# Neural-network predictions for known or invented materials (not first-principles results)

MnSrF4 (P-1), (1-10) surface, from the bulk band edges; ML-HSE; ionization potential: 6.67 eV
CaPa2Te2 (P4/mbm, no. 127); ML-HSE; estimated energy gap: 0.00 eV